Machine-learning estimates, not calculations

{"compound": "C2/m TiO(20-1) on Fddd TiSi2(001)", "method": "ML-r2SCAN+rVV10", "work of separation [J/m²]": 2.68}
{"compound": "film of tetragonal Pt2Si (112) on cubic Cu3TaSe4 (100)", "method": "ML-r2SCAN+rVV10", "remark": "this method failed a lab check: work of separation", "work of separation [J/m²]": 0.95}